## BaGdB3C3 (C2/m)
ML-DFT-r2SCAN results
free-carrier plasma frequency: 3.02 eV

## Mg6AlIn2Au15 (P-1)
ML-DFT-r2SCAN results
free-carrier plasma frequency: 5.59 eV

## Ba7Al14SiNi3Sn14 (P4/nmm)
ML-DFT-r2SCAN results
free-carrier plasma frequency: 3.36 eV

## ScZnAl3 (Cmcm)
ML-DFT-r2SCAN results
free-carrier plasma frequency: 4.48 eV